Output of a DFT surrogate for real and hypothetical materials:

Formula	Space group	Functional	Rms Fermi velocity [×10⁵ m/s]
rhombohedral Ba2Rh6GeBi	R-3, No. 148	ML-r²SCAN	2.17
orthorhombic YTi11NO4	Pca2_1, No. 29	ML-r²SCAN	1.91
tetragonal La2Pt2Fe	P4/mbm, No. 127	ML-r²SCAN	3.07
orthorhombic Sn2Sb	Pnnm, No. 58	ML-r²SCAN	11.6
orthorhombic ScY3Zn2	Cmmm, No. 65	ML-r²SCAN	2.27
Y2Sc12IrPd	R3	ML-r²SCAN	1.29
monoclinic Hf3Co2Al4	C2/m, No. 12	ML-r²SCAN	2.56
tetragonal TiRhPd6	P4/mmm, No. 123	ML-r²SCAN	2.98